ML estimates for possibly hypothetical materials (not simulated directly):

Within ML-r2SCAN, NNa [No. 71] is found to have a phonon-limited resistivity at 300 K of 22.3 μΩ cm.
Within ML-r2SCAN, Fe2Ga8Sm [No. 55] is found to have a phonon-limited resistivity at 300 K of 78 μΩ cm.